Estimated by a model fitted to DFT

- ZnO (P63mc), interstitial Ni diffusion, wurtzite, charge +1: ML-estimated r2SCAN kinetic barrier to long-range diffusion 0.48 eV
- germanium, +2 state of Ge-site Se with an adjacent Ge vacancy: ML-predicted HSE06 migration enthalpy 1.5 eV